Predictions of a model fitted to DFT for materials that may not exist (not first-principles results).

ML-r²SCAN+U gives BiCoO₆Se (P312, trigonal) (at 300 K) a lattice thermal conductivity κ_l in the absence of isotopic disorder of 7.9 W m-1 K-1.

ML-r2SCAN meta-GGA gives LaO₁₄P₄Rb₂Sc (P2₁, monoclinic) an ε_s of 8.1.

ML-r2SCAN meta-GGA gives a-Si–La–Ti–O–N (28.7 at.% Si, 6.4 at.% La, 2.6 at.% Ti, 41.7 at.% O and 20.5 at.% N) (remark: a learned potential made the glass) a formation energy of -2.40 eV atom⁻¹.

ML-HSE06 hybrid DFT predicts that La₄O₉Zn₃ (C2, monoclinic) has an ε_∞ of 3.99.

ML-r2SCAN meta-GGA gives DyTa3F6 (P6322) (temperature: 300) an average LTC at 300 K excluding isotope scattering, from r2SCAN Boltzmann transport calculations of 5.5 W m-1 K-1.

ML-HSE06 hybrid DFT predicts that K2Mg2CoSb3O12 (P-1) has a predicted E_g of 3.66 eV.

ML-r²SCAN+rVV10 predicts that rhombohedral LiTaO₃ (11-20) covered by tetragonal SnO (001) (remark: this method failed a lab check) has a work per unit area to separate the interface into two free surfaces of 0.44 J/m^2.

ML-HSE06 + spin-orbit coupling gives GaAs/AlAs0.5P0.5 on GaP(001) (remark: this method failed a lab check) a conduction-band edge of AlAs₀.₅P₀.₅ above that of GaAs of -0.50 eV.

ML-r2SCAN meta-GGA predicts that Nb in Ni at 850 K has an intergranular segregation free energy of -0.60 eV.

ML-r²SCAN with HSE06 band edges predicts that the Zn_Be defect in BeMgP₄Sn₂ (I-4, tetragonal) (in the growth that favours it most) (remark: further charges may be stable) has a formation energy for E_F in the middle of the band gap of -0.04 eV.

ML-r2SCAN meta-GGA predicts that NiS₅Y₇ (P6₃/mmc, hexagonal) has an enthalpy of formation of -1.79 eV atom⁻¹.

ML-r2SCAN meta-GGA predicts that Ba₃BiF₁₂LiPd (Pmm2, orthorhombic) has an effective hole mass of 21.1 m₀.